According to ML-r2SCAN+rVV10 with HSE06 band edges, a tetragonal CdSnAs2(110)/monoclinic ZrSe3(001) junction has a valence-band offset (film minus the substrate) of 0.6 eV.
According to ML-r2SCAN, the (001) surface of Ti3C2O (C2/m) has a work function of 4.4 eV.
At the ML-r2SCAN level, the CrSi/3C-SiC(001) interface shows an interfacial energy of 2.5 J m-2.
According to ML-r2SCAN, rhombohedral Ga4ErCa (R3m) has a modulus of rigidity (G) of 51 GPa.
According to ML-r2SCAN, rhombohedral NpTeO6 (R-3) has a modulus of rigidity (G) of 72 GPa.
At the ML-r2SCAN+rVV10 level, tetragonal Mn2Mg2Zn2Ba2As2Te5 (I-4m2) shows a bulk elastic modulus of 44 GPa.
According to ML-r2SCAN with hybrid band edges, amorphous MgO on monolayer WS2 (remark: a learned potential made the glass; this method failed a lab check) has a conduction-edge offset (insulator relative to the semiconductor) of 2.6 eV.
According to ML-r2SCAN, monoclinic Cu3TiSr3O8 (Pm) has an αV/3 at 300 K of 12 ppm/K.